Estimates for ideal, clean interfaces

surrogate r2SCAN+rVV10 gives SrHfO3 (101) [Pnma] on a CdS (100) [F-43m] substrate an ideal work of separation of 1.13 J/m².

surrogate r2SCAN+rVV10 gives SnTe (110) [Fm-3m] on a Li2AgSb (110) [F-43m] substrate an ideal work of separation of 0.89 J/m².

surrogate r2SCAN+rVV10 predicts that Cu3Au (100) [Pm-3m] on a TiB (101) [Pnma] substrate has an ideal work of separation of 3.9 J/m².

surrogate r2SCAN+rVV10 gives Mg (0001) [P6_3/mmc] on an Y5Ge3 (0001) [P6_3/mcm] substrate an ideal work of separation of 1.46 J/m².

surrogate r2SCAN+rVV10 predicts that Al (100) [Fm-3m] on an Ag (110) [Fm-3m] substrate has an ideal work of separation of 2.03 J/m².

surrogate r2SCAN+rVV10 predicts that Pm-3m TbHg(110) on Fd-3m NdPt2(100) has an ideal work of separation of 2.91 J/m².

surrogate r2SCAN+rVV10 gives P4/mmm TaRu(110) on Pm-3m TbMg(100) an ideal work of separation of 3.25 J/m².

surrogate r2SCAN+rVV10 gives Pm-3m LaMg(111) on Fddd RuGa2(001) (remark: this method failed a lab check: work of separation) an ideal work of separation of 2.59 J/m².

surrogate r2SCAN+rVV10 predicts that Fm-3m Ag(111) on I-42d CuInS2(101) (remark: this method failed a lab check: work of separation) has an ideal work of separation of 1.14 J/m².

surrogate r2SCAN+rVV10 predicts that YNi2 (100) [Fd-3m] on a CuI (10-10) [P6_3mc] substrate (remark: this method failed a lab check: work of separation) has an ideal work of separation of 1.82 J/m².

surrogate r2SCAN+rVV10 predicts that Hf3Si2 (100) [P4/mbm] on an ErAs (100) [Fm-3m] substrate has an ideal work of separation of 2.07 J/m².

surrogate r2SCAN+rVV10 predicts that Ni2B (101) [I4/mcm] on a SmRh (100) [Pm-3m] substrate has an ideal work of separation of 4.07 J/m².

surrogate r2SCAN+rVV10 gives Ni (111) deposited on M′-fergusonite-structured YTaO4 (010) (remark: this method failed a lab check: a work of adhesion's change between two substrates) an ideal work of separation of 1.04 J/m².

surrogate r2SCAN+rVV10 gives NbAs (001) [I4_1md] on a Fe2O3 (10-11) [R-3c] substrate (remark: this method failed a lab check: work of separation) an ideal work of separation of 3.57 J/m².

surrogate r2SCAN+rVV10 gives I41/amd Sn(110) on Cmcm FeAl6(001) an ideal work of separation of 1.76 J/m².

surrogate r2SCAN+rVV10 predicts that Ca2Ge (100) [Pnma] on an InSb (100) [F-43m] substrate has an ideal work of separation of 1.2 J/m².

surrogate r2SCAN+rVV10 predicts that C2/c Cu6Sn5(001) on Ibam Na3AgO2(001) (remark: this method failed a lab check: work of separation) has an ideal work of separation of 1.12 J/m².

surrogate r2SCAN+rVV10 predicts that Tb (0001) [P6_3/mmc] on a Mg (10-11) [P6_3/mmc] substrate has an ideal work of separation of 1.88 J/m².

surrogate r2SCAN+rVV10 gives Ag (111) [Fm-3m] on a Sn (100) [I4_1/amd] substrate an ideal work of separation of 1.5 J/m².

surrogate r2SCAN+rVV10 gives TiB (001) [Pnma] on an YB2 (10-11) [P6/mmm] substrate an ideal work of separation of 3.38 J/m².

surrogate r2SCAN+rVV10 gives LaOCl (001) [P4/nmm] on a ZrCl2 (0001) [R3m] substrate an ideal work of separation of 0.23 J/m².

surrogate r2SCAN+rVV10 predicts that NbIr3 (110) [Pm-3m] on a Ti8Se3 (001) [C2/m] substrate has an ideal work of separation of 4.8 J/m².

surrogate r2SCAN+rVV10 predicts that NdCd (100) [Pm-3m] on a Ni2Si (001) [Pnma] substrate has an ideal work of separation of 3.64 J/m².

surrogate r2SCAN+rVV10 predicts that CrSb (10-10) [P6_3/mmc] on a CdGeAs2 (110) [I-42d] substrate (remark: this method failed a lab check: work of separation) has an ideal work of separation of 1.32 J/m².

surrogate r2SCAN+rVV10 gives Pd (111) [Fm-3m] on a Cu3VS4 (100) [P-43m] substrate (remark: this method failed a lab check: work of separation) an ideal work of separation of 1.58 J/m².

surrogate r2SCAN+rVV10 predicts that VFeSb (110) [F-43m] on a SrZrO3 (110) [Pm-3m] substrate has an ideal work of separation of 2.14 J/m².

surrogate r2SCAN+rVV10 predicts that Cmc21 BaMgF4(010) on P63mc InN(11-20) has an ideal work of separation of 0.5 J/m².

surrogate r2SCAN+rVV10 gives Ho (10-11) [P6_3/mmc] on an Y2S3 (10-1) [P2_1/m] substrate (remark: this method failed a lab check: work of separation) an ideal work of separation of 1.76 J/m².

surrogate r2SCAN+rVV10 predicts that Pmmn Cu3Sn(001) on P63/mmc Ta4AlC3(0001) has an ideal work of separation of 3.4 J/m².

surrogate r2SCAN+rVV10 predicts that NiSi (111) [Pnma] on a ScNbO4 (110) [P2/c] substrate (remark: this method failed a lab check: work of separation) has an ideal work of separation of 1.42 J/m².

surrogate r2SCAN+rVV10 predicts that Lu2O3 (100) [Ia-3] on a MgS (100) [Fm-3m] substrate has an ideal work of separation of 0.95 J/m².

surrogate r2SCAN+rVV10 gives Pm-3m TiTc(100) on P-3m1 CaCd2Sb2(0001) (remark: this method failed a lab check: work of separation) an ideal work of separation of 2.13 J/m².